Machine-learning estimates, not calculations

Pm-3m NbO(100) on R-3m HgIn(10-14) was studied in ML-predicted r2SCAN+rVV10, where its work per unit area to separate the interface into two free surfaces equals 2.39 J/m2.
the P63/mmc Dy(0001)/I4/mcm Ir3Si(101) interface was studied in ML-predicted r2SCAN+rVV10, where its work per unit area to separate the interface into two free surfaces equals 4.71 J/m2.
Within ML-predicted r2SCAN+rVV10, the P4/mmm FePt(001)/P21/c Pd7Se2(001) interface is found to have a work per unit area to separate the interface into two free surfaces of 3.72 J/m2.
the R-3 ScCl3(0001)/P-3m1 HfS2(0001) interface was studied in ML-predicted r2SCAN+rVV10, where its work per unit area to separate the interface into two free surfaces equals 0.23 J/m2.
Within ML-predicted r2SCAN+rVV10, P4/mmm TiAl(110) on Im-3m Cr(110) is found to have a work per unit area to separate the interface into two free surfaces of 3.5 J/m2.
Within ML-predicted r2SCAN+rVV10, the P42/nmc HfO2(001)/P43212 Y2Ge2O7(001) interface is found to have a work per unit area to separate the interface into two free surfaces of 1.85 J/m2.
Within ML-predicted r2SCAN+rVV10, Fm-3m ZrN(100) on I4/mcm Ir3Si(101) is found to have a work per unit area to separate the interface into two free surfaces of 3.39 J/m2.
the I-4 Ni3P(100)/Fm-3m KBr(110) interface was studied in ML-predicted r2SCAN+rVV10 (remark: this method failed a lab check: work of separation), where its work per unit area to separate the interface into two free surfaces equals 0.58 J/m2.
the Fm-3m Ni(110)/Cmcm CrB(021) interface was studied in ML-predicted r2SCAN+rVV10, where its work per unit area to separate the interface into two free surfaces equals 5.82 J/m2.
Cmcm ScSi(001) on P-3m1 Ni2In3(0001) was studied in ML-predicted r2SCAN+rVV10, where its work per unit area to separate the interface into two free surfaces equals 2.12 J/m2.
the Fd-3m SrPd2(111)/Pnnm FeP2(001) interface was studied in ML-predicted r2SCAN+rVV10 (remark: this method failed a lab check: work of separation), where its work per unit area to separate the interface into two free surfaces equals 2.44 J/m2.
Within ML-predicted r2SCAN+rVV10, the Pm-3n Mo3Si(110)/P42/mnm V8N(110) interface is found to have a work per unit area to separate the interface into two free surfaces of 5.4 J/m2.
Within ML-predicted r2SCAN+rVV10, the Pm-3m NiAl(110)/P-3m1 SrZn2As2(10-11) interface (remark: this method failed a lab check: work of separation) is found to have a work per unit area to separate the interface into two free surfaces of 1.06 J/m2.
the P41212 Ti5Si4(101)/F-43m CdTe(110) interface was studied in ML-predicted r2SCAN+rVV10 (remark: this method failed a lab check: work of separation), where its work per unit area to separate the interface into two free surfaces equals 1.53 J/m2.
the P21/c MoO2(010)/Cmc21 Si2N2O(100) interface was studied in ML-predicted r2SCAN+rVV10 (remark: this method failed a lab check: work of separation), where its work per unit area to separate the interface into two free surfaces equals 3.25 J/m2.
the P4/mmm CoPt(100)/Fm-3m La(111) interface was studied in ML-predicted r2SCAN+rVV10, where its work per unit area to separate the interface into two free surfaces equals 4.38 J/m2.